Machine-learning estimates, not calculations

hexagonal hafnium(0001)/antifluorite potassium telluride (111) stack by surrogate r2SCAN+rVV10 (remark: this method failed a lab check: work of separation) → work of separation 0.66 J/m²
monoclinic Pt$_{6}$Si$_{5}$(001)/CsCl-type PrCd(111) stack by surrogate r2SCAN+rVV10 → work of separation 3.05 J/m²
aragonite-type lanthanum borate (011)/rhombohedral Ba$_{3}$As$_{2}$O$_{8}$(0001) stack by surrogate r2SCAN+rVV10 → work of separation 1.16 J/m²
Fm-3m KF(100) on I4/mmm Rb2HgO2(001) by surrogate r2SCAN+rVV10 → work of separation 0.18 J/m²
perovskite Ti$_{3}$AlC(110)/trigonal germanium dioxide (10$\bar{1}$1) stack by surrogate r2SCAN+rVV10 (remark: this method failed a lab check: work of separation) → work of separation 3.93 J/m²
hexagonal YCu$_{5}$(10$\bar{1}$0)/Heusler Co$_{2}$MnGe(100) stack by surrogate r2SCAN+rVV10 → work of separation 3.82 J/m²
cubic YMg(111)/pyrite-type ruthenium ditelluride (100) stack by surrogate r2SCAN+rVV10 (remark: this method failed a lab check: work of separation) → work of separation 2.59 J/m²
fcc silver(100)/cubic aluminum phosphide (110) stack by surrogate r2SCAN+rVV10 (remark: this method failed a lab check: work of separation) → work of separation 1.21 J/m²
L12 NbIr$_{3}$(110)/hexagonal niobium disilicide (10$\bar{1}$0) stack by surrogate r2SCAN+rVV10 → work of separation 6.43 J/m²
Im-3m Mo(110) on P-6m2 InSe(0001) by surrogate r2SCAN+rVV10 (remark: this method failed a lab check: work of separation) → work of separation 1.75 J/m²
orthorhombic vanadium monoboride (010)/B2 HoRh(110) stack by surrogate r2SCAN+rVV10 → work of separation 3.93 J/m²
monoclinic indium tantalate (010)/α-CdP$_{2}$(010) stack by surrogate r2SCAN+rVV10 → work of separation 0.72 J/m²
orthorhombic phosphorus pentoxide (100)/rock-salt cadmium oxide (100) stack by surrogate r2SCAN+rVV10 → work of separation 0.28 J/m²
bcc tungsten(100)/tetragonal V$_{8}$N(100) stack by surrogate r2SCAN+rVV10 → work of separation 6.29 J/m²
P42/nmc Nb4O5(101) on C2/m TaAs2(20-1) by surrogate r2SCAN+rVV10 → work of separation 1.74 J/m²
tetragonal tantalum dioxide (100)/cubic cadmium selenide (111)A stack by surrogate r2SCAN+rVV10 (remark: this method failed a lab check: work of separation) → work of separation 1.07 J/m²